Values estimated by a neural network (not first-principles results).

| Compound | Symmetry | Method | Average imaginary part of the interband relative permittivity (800–2500 nm) |
|---|---|---|---|
| WPdRh2 | P4/mmm, No. 123 | ML-r2SCAN | 55 |